crystal  functional  remark  work of separation (WoS) [J/m²]
Au(111) (Fm-3m) with a HoTe(100) (Fm-3m) overlayer  ML-r2SCAN+rVV10  this method failed a lab check  1.83
ZnSe(110) (F-43m) with a BeO2H2(101) (P2_12_12_1) overlayer  ML-r2SCAN+rVV10  this method failed a lab check  0.40